Task: estimate the ML-HSE06+SOC result for the Hg0.6875Zn0.3125Se0.0625Te0.9375/Cd0.4375Hg0.5625Te heterojunction grown on CdTe(110) (remark: this method failed a lab check).
Answer: barrier height for electrons going from Hg0.6875Zn0.3125Se0.0625Te0.9375 to Hg0.5625Cd0.4375Te 0.20 eV

Task: estimate the ML-HSE06 result for Rb4BrClF2 (Imma).
Answer: predicted energy gap 5.89 eV

Task: estimate the ML-r²SCAN result for GaAs5Si (Cc).
Answer: formation energy from the elements -0.13 eV per atom

Q: What does ML-r²SCAN with HSE06's shift give for melt-quenched amorphous La0.56Ta0.39Ba0.05O1.865 (remark: a learned potential made the glass; this method failed a lab check)?
A: The predicted Tauc gap is 5.16 eV.